The following values are all machine-learning estimates of the named functional's results, rather than calculations or measurements. Some random noise has been added.

The relaxed work of separation that estimated r2SCAN assigns to an overlayer of W(110) on anti-CdI2-type Ta2C(01-11) with Cl at a coverage of 3/4 ML at the buried interface (remark: not checked against measurements) is 1.1 J/m2.
At the estimated r2SCAN level, the impurity-modified work of separation for Ag(001) on anti-anatase-type Mo2N(001) with 4.2 atoms/nm² of C where the two meet (remark: not checked against measurements) is 0.92 J/m2.
The estimated r2SCAN data give the interfacial work of separation for polar orthorhombic hafnia-type HfO2(210) coated with Pd(001), with 9.6 F atoms per square nanometre at the boundary (remark: not checked against measurements) as 1.3 J/m².
For the Ru(0001)-on-anti-CdI2-type Ta2C(01-12) interface carrying an amount of F equivalent to 1/4 ML (remark: not checked against measurements), estimated r2SCAN gives the relaxed separation energy per unit area as 2.52 J/m².
Entry for Ag(111) on ZrN(001) (rock salt structure) with Mn at a dose of 9.5e14 cm^-2 between them (remark: this method has passed no lab check, and failed one on pairs that react): estimated r2SCAN+rVV10 relaxed separation work (lower of the values for leaving the impurity on the film or on the substrate) = 3.1 J/m2.
Note on Ru(0001) on HfO2(001) (baddeleyite structure) with Cl at 5.1 atoms per nm² between them (remark: this method failed a lab check: a work of adhesion's change between two substrates): relaxed separation work (lower of the values for leaving the impurity on the film or on the substrate) with estimated r2SCAN+rVV10 is 0.5 J/m².
